V5ReSi2 [P-4m2] by ML-r2SCAN → formation energy -0.55 eV atom⁻¹
Mn₂P₂Se₇ [C2/m, No. 12] by ML-r2SCAN+U → hole eff. mass 1.47 m₀
MnBiSi [Pnma, No. 62] by ML-r2SCAN → estimated bandgap energy 0.00 eV
ErIn₃₄Sb₃₃ [P4̄3m, No. 215] by ML-r2SCAN+rVV10 → bulk elastic modulus 44.7 GPa
CsClO4 [I41/a], (001) surface by ML-r2SCAN+rVV10 → ionisation energy 7.40 eV
CaSi₂/diamond(110) contact by ML-r2SCAN → areal energy density of the interface 3.55 J m-2
amorphous Ge26In9Te65 by ML-r2SCAN (remark: a learned potential made the glass) → dielectric constant κ (static) 27.7
Hf₂SiGe₃Pd₄Rh₆ [Pm, No. 6] by ML-r2SCAN+rVV10 → bulk elastic modulus 209 GPa
Ti₃Pd₅/ZnO(0001̄) contact by ML-r2SCAN with HSE06 band edges (remark: this method failed a lab check) → φBn 0.22 eV
VNi₃/Si(001) contact by ML-r2SCAN → areal energy density of the interface -0.01 J m-2
Au₄Ge₅Pd [P4/mmm, No. 123] by ML-r2SCAN → formation energy 0.05 eV atom⁻¹
YPd₆Au₆ [Immm, No. 71] by ML-r2SCAN → electron-phonon resistivity at 300 K 11.1 μΩ·cm
ZnCr₂O₄ [Fd3̄m, No. 227], neutral oxygen monovacancy (V_{O}), μ_O at the O-rich limit by ML-r2SCAN → ΔEf 5.38 eV
C₈H₁₈Cl₃O₅Pr [Aem2, No. 39] by ML-r2SCAN+rVV10 → conduction-band effective mass 4.2 m₀
Zr₂PdCu [Amm2, No. 38], Cu–Pd antisite pair, charge: 0 by ML-r2SCAN → energy required to interchange two atoms on nearby lattice sites 0.18 eV
R-3m Ba2NF(10-14) on P63mc CdSe(11-20) by ML-r2SCAN+rVV10 with HSE06 band edges → valence band offset Ev(film) − Ev(substrate) 0.75 eV
MgNb gate on HfO₂ by ML-r2SCAN (remark: a learned potential made the glass; this method failed a lab check) → gate electrode EWF 3.30 eV
CaAlPTe [Pca2₁, No. 29] by ML-HSE06 → formation energy -1.10 eV atom⁻¹
Si₀.₉₃₇₅Ge₀.₀₃₁₂₅Sn₀.₀₃₁₂₅/Ge on a (001) Si₀.₇₅Ge₀.₂₅ substrate by ML-HSE06 with spin–orbit coupling (remark: this method failed a lab check) → valence band offset Ev(first layer) − Ev(second layer) -0.87 eV
V₅ThN₄ [P2/m, No. 10], neutral nitrogen monovacancy (v_{N}), μ_N at the N-rich limit by ML-r2SCAN+rVV10 → ΔEf 3.07 eV
β-Al₁.₅In₀.₂₅Ga₀.₂₅O₃/β-Ga₁.₂₅Al₀.₇₅O₃ on a (010) β-AlIn₀.₂₅Ga₀.₇₅O₃ substrate by an ML model of a dielectric-dependent hybrid with spin–orbit coupling (remark: this method failed a lab check) → valence band offset Ev(first layer) − Ev(second layer) -0.23 eV
PHCaN₂ [P2₁2₁2₁, No. 19], (1 0 1)-oriented surface, from the bulk band edges by ML-r2SCAN+rVV10 → ionisation energy 5.14 eV
RbGaH₂ [Cmcm, No. 63] by ML-r2SCAN (remark: without LO-TO splitting) → highest optical phonon frequency at Γ 1659 cm-1
KCuH₃ [P1̄, No. 2] by ML-r2SCAN → conduction-band effective mass 0.71 m₀